A fitted model's guesses for known or invented materials (not simulated directly)

With ML-r²SCAN+rVV10, we obtain for Rb3NpSb2Te6 (C2/m) a CBM effective mass of 0.7 m_0.